Compound; Space group; Functional; Polaron binding energy E_pol (electron) [meV]
Y2(SO4)(TeO3)2; C2/c; ML-r2SCAN; 292